{"compound": "amorphous SiO2–Ga2O3–ZnO–TiO2 (64.5 mol% SiO2, 9.3 mol% Ga2O3, 15.3 mol% ZnO, 10.9 mol% TiO2)", "method": "ML-r2SCAN with HSE06's shift", "remark": "a learned potential made the glass; this method failed a lab check", "predicted Tauc optical gap [eV]": 4.6}